Surrogate-model predictions

With ML-HSE06, we obtain for one Mn atom in an interstitial position immediately neighbouring W substituting for Si in silicon a pair binding energy for a Fermi level at the conduction band's bottom of 0.99 eV. Calculations on Ca on Hf's site next to Si on Hf's site in polar orthorhombic HfO2 with ML-HSE06 (remark: shallow levels aren't counted) yield a transition level below conduction band (0/-2) of 4.52 eV. Calculations on the 1NN complex of N at a site normally held by O with the Zn_Zr substitutional defect in m-ZrO2 with ML-estimated HSE06 yield a complex binding energy for total charge +6 of 2.15 eV. With surrogate HSE06, we obtain for a P vacancy defect complexed with vanadium at an interstitial site in ZB indium phosphide a complex binding energy (energy cost of separating the pair) for (Vac(P)-vanadiumᵢ)• formed from Vac(P)× + vanadiumᵢ• of 1.64 eV. Calculations on the interstitial As atom, q = +1 in garnet Y3Al5O12 with ML-estimated r2SCAN yield a migration barrier of 0.79 eV. Calculations on a nearest-neighbor pair of an extra, interstitial Ni atom and substitutional Mg on the Ga sublattice in wurtzite GaN (P63mc) with ML-estimated HSE06 yield an equilibrium binding energy at the valence band's top of 1.36 eV. Calculations on a complex of Se on the O site and a Zr_Si substitution in α-quartz SiO2 with ML-predicted HSE06 yield a binding energy associated with Se_O(+2) + Zr_Si(0) → Se_O–Zr_Si(+2) of 1.89 eV. With ML-HSE06, we obtain for the Hf_Al-Sn_Al pair in θ-Al2O3 a E_B (neutral) of 1.77 eV. With ML-estimated r2SCAN, we obtain for migration of interstitial F in Ge (Fd-3m) (diamond-cubic, charge +1) a migration barrier of 1.22 eV. Calculations on F on C's site next to W on Si's site in 4H-SiC with surrogate HSE06 yield a binding energy at E_F = the conduction band's bottom of 2.41 eV. With ML-predicted HSE06, we obtain for O-site I with an adjacent O vacancy in charge state +3 in In2O3 (Ia-3) (bixbyite) a hopping barrier for long-range diffusion of 2.45 eV. With ML-estimated HSE06, we obtain for Y on Mo's site next to interstitial H in 2H-MoS2 (P63/mmc) (remark: shallow levels aren't counted) a thermodynamic charge transition level (0/-1) from the valence band of 0.25 eV. Calculations on Cu on La's site next to interstitial Cu in rhombohedral LaAlO3 with ML-predicted HSE06 (remark: shallow levels aren't counted) yield a -1/-2 thermodynamic level (from VBM) of 5.22 eV. Calculations on the 1NN complex of the Mo-on-Ga substitution with the Ag-on-Ga substitution in β-Ga2O3 with estimated HSE06 yield a E_B (neutral) of 3.48 eV. Calculations on a nearest-neighbor pair of Cu on the Ca site and Al substituting for Ca in fluorite CaF2 with ML-predicted HSE06 yield a complex binding energy for total charge 0 of 0.78 eV. With surrogate HSE06, we obtain for In on Zr's site next to interstitial Co in Hf0.5Zr0.5O2 in hafnia's polar orthorhombic form, with Hf and Zr in alternate (001) planes (remark: shallow levels aren't counted) a location of ε(0/-1) above the valence band edge of 4.35 eV. With estimated r2SCAN, we obtain for the 0 state of mobile interstitial Cr in SiGe (ordered zinc-blende) an energy barrier for diffusion (excluding formation) of 0.72 eV. Calculations on a complex of substitutional Al on the Sn site and Li occupying one Sn site at nearest-neighbour separation in rutile SnO2 with ML-HSE06 (remark: shallow levels aren't counted) yield a ε(-1/-2) − E_V of 1.4 eV. With surrogate HSE06, we obtain for a P_O substitution paired with an extra, interstitial hydrogen atom in A-La2O3 a fixed-charge binding energy for P_O(+5) + H_i(+1) → P_O–H_i(+6) of -0.3 eV. With ML-estimated HSE06, we obtain for the Al_C-Ga_C complex in C (Fd-3m) (remark: shallow levels aren't counted) a -1/-2 thermodynamic level below the CBM of 0.75 eV. Calculations on a nearest-neighbor pair of a Sc atom occupying a Ga site and Cu at a Ga site in zinc-blende GaAs with ML-estimated HSE06 (remark: shallow levels aren't counted) yield a ε(0/-1) − E_V of 0.18 eV. Calculations on Si at a site normally held by Ce with a vacancy on the Ce sublattice as its nearest neighbour in fluorite CeO2 with ML-estimated HSE06 (remark: shallow levels aren't counted) yield a ε(-2/-4) above the valence band maximum of 1.55 eV. With ML-estimated HSE06, we obtain for the Mg-on-Si substitution immediately neighbouring the Mg-on-Si substitution in hafnon, HfSiO4 a binding energy (positive if they attract) (Mg_Si(0) + Mg_Si(+1) → Mg_Si–Mg_Si(+1)) of 1.65 eV. Calculations on Nb on Zn's site next to Si on Zn's site in wurtzite ZnO (P63mc) with ML-predicted HSE06 yield an energy released by the reaction Nb_Zn(+1) + Si_Zn(+2) → Nb_Zn–Si_Zn(+3) of -0.92 eV. Calculations on the nearest-neighbour pair of the Ni_i defect and a single Hf atom replacing Cu in cuprite Cu2O with surrogate HSE06 (remark: shallow levels aren't counted) yield a ε(+2/+1) above the valence band maximum of 0.2 eV. With estimated HSE06, we obtain for one H atom in an interstitial position and Fe occupying one Be site on neighbouring sites in wurtzite BeO (remark: shallow levels aren't counted) a position of the +1/-1 level above the VBM of 5.18 eV. Calculations on a complex of the O vacancy and an extra, interstitial Cr atom in rutile TiO2 (P42/mnm) with ML-predicted HSE06 (remark: shallow levels aren't counted) yield a ε(+3/+2) − E_V of 2.83 eV. Calculations on interstitially diffusing Sn in charge state +2 in Sc2O3 (bixbyite) with ML-r2SCAN yield a hopping barrier for long-range diffusion of 1.7 eV. Calculations on one Zr atom in place of a host Ge atom with the Sn-on-Ge substitution as its nearest neighbour in rutile GeO2 with ML-estimated HSE06 yield a binding energy (positive if they attract) (Sn_Ge(0) + Zr_Ge(0) → Sn_Ge–Zr_Ge(0)) of -0.01 eV. Calculations on Zr on B's site next to a vacancy of N in h-BN (P63/mmc) with ML-predicted HSE06 (remark: shallow levels aren't counted) yield a ε(0/-1) referenced to the valence band edge of 4.4 eV. With ML-predicted r2SCAN, we obtain for interstitial H, q = -1 in InGaAs2 (P-4m2) (ordered zinc-blende) an energy barrier for diffusion (excluding formation) of 0.74 eV. With estimated HSE06, we obtain for bromine at a nitrogen site next to a manganese atom at an interstitial site in beta-Si3N4 a binding energy (attraction positive) for Br_N(0) + Mn_i(-1) → Br_N–Mn_i(-1) of 0.92 eV.